Surrogate-model predictions

compound & space group & system & theory & remark & charge-state transition level (+2/+1) referenced to the VBM [eV] \\
\hline
zinc-blende GaP & F-43m & F on P's site next to interstitial Fe & ML-HSE06 & shallow levels aren't counted & 0.8 \\